Estimates from a network trained on simulations for real and hypothetical materials:

K₃NiNbO₅ (space group P4mm)
functional: ML-r2SCAN+U
predicted band gap: 2.35 eV

Zn₂SnSi₂Sb₂Se(112) slab (space group P-4m2)
functional: ML-DFT (r2SCAN)
surface energy: 0.57 J/m2

P63/mmc Hf(10-10) on Pca21 Bi2MoO6(120)
functional: ML-r2SCAN+rVV10 with HSE06 band edges
remark: this method failed a lab check
electron barrier: 0.08 eV

KTlO2 (space group R-3m), Zr on Tl's site, in the growth that favours it most
functional: ML-r2SCAN with HSE06 band edges
remark: further charges may be stable
formation energy with Fermi level in mid gap: -0.71 eV